Estimated by a model fitted to DFT

## Nb2Se3 (10-1) [P21/m] on LaBi (100) [Fm-3m]
ML-predicted r²SCAN+rVV10 results
separation work: 0.71 J/m2

## P212121 KAs(001) on P42/mnm SnO2(110)
ML-predicted r²SCAN+rVV10 results
separation work: 1.03 J/m2

## YPd3 (100) [Pm-3m] on AgScSe2 (10-10) [P-3m1]
ML-predicted r²SCAN+rVV10 results
remark: this method failed a lab check: work of separation
separation work: 1.76 J/m2

## Nb3Sn (100) [Pm-3n] on Cu (100) [Fm-3m]
ML-predicted r²SCAN+rVV10 results
separation work: 3.15 J/m2

## Ta (111) [Im-3m] on Al (100) [Fm-3m]
ML-predicted r²SCAN+rVV10 results
separation work: 4.14 J/m2

## P4/nmm PbClF(001) on Pa-3 RuSe2(100)
ML-predicted r²SCAN+rVV10 results
separation work: 0.89 J/m2

## LaYO3 (001) [Pnma] on TiS3 (10-1) [P21/m]
ML-predicted r²SCAN+rVV10 results
separation work: 0.68 J/m2

## Ti3O (10-10) [P-31c] on BeO (0001)B [P63mc]
ML-predicted r²SCAN+rVV10 results
remark: this method failed a lab check: work of separation
separation work: 2.32 J/m2

## NiSb (10-10) [P63/mmc] on CuGaS2 (101) [I-42d]
ML-predicted r²SCAN+rVV10 results
remark: this method failed a lab check: work of separation
separation work: 0.65 J/m2

## rutile-structured ZnF2 (110) with a Sn (100) overlayer
ML-predicted r²SCAN+rVV10 results
remark: this method failed a lab check: a work of adhesion's change between two substrates
ideal work of separation (W_sep): 0.43 J/m2

## Sc3InN (111) [Pm-3m] on Ge (111) [Fd-3m]
ML-predicted r²SCAN+rVV10 results
remark: this method failed a lab check: work of separation
separation work: 2.56 J/m2

## MnAl (001) [P4/mmm] on CaZn2P2 (0001) [P-3m1]
ML-predicted r²SCAN+rVV10 results
remark: this method failed a lab check: work of separation
separation work: 2.08 J/m2

## In (101) [I4/mmm] on Ca2SiO4 (010) [Pnma]
ML-predicted r²SCAN+rVV10 results
remark: this method failed a lab check: work of separation
separation work: 0.77 J/m2

## V2O5 (001) [P21/m] on RbHoSe2 (0001) [R-3m]
ML-predicted r²SCAN+rVV10 results
separation work: 0.57 J/m2

## Im-3m Cr(111) on R-3m NaInSe2(01-12)
ML-predicted r²SCAN+rVV10 results
remark: this method failed a lab check: work of separation
separation work: 1.96 J/m2

## ThO2 (111) [Fm-3m] on SrY2O4 (001) [Pnma]
ML-predicted r²SCAN+rVV10 results
separation work: 1.06 J/m2

## HfTe3 (001) [P21/m] on PtP2 (100) [Pa-3]
ML-predicted r²SCAN+rVV10 results
remark: this method failed a lab check: work of separation
separation work: 0.56 J/m2

## Ag3Sn (100) [Pmmn] on Ta5B6 (010) [Cmmm]
ML-predicted r²SCAN+rVV10 results
separation work: 2.64 J/m2

## ZrGe (010) [Pnma] on MoC (10-10) [P-6m2]
ML-predicted r²SCAN+rVV10 results
separation work: 3.39 J/m2

## Cmcm TaB(001) on I41/amd Mo2N(100)
ML-predicted r²SCAN+rVV10 results
separation work: 4.17 J/m2

## Fm-3m LaS(100) on Fm-3m CoO(100)
ML-predicted r²SCAN+rVV10 results
remark: this method failed a lab check: work of separation
separation work: 0.93 J/m2

## NdOBr (001) [P4/nmm] on PrScO3 (001) [Pnma]
ML-predicted r²SCAN+rVV10 results
separation work: 0.51 J/m2

## YNi2 (100) [Fd-3m] on CaTi2O4 (001) [Cmcm]
ML-predicted r²SCAN+rVV10 results
separation work: 2.09 J/m2

## Mg (10-10) [P63/mmc] on Fe (110) [Im-3m]
ML-predicted r²SCAN+rVV10 results
separation work: 2.59 J/m2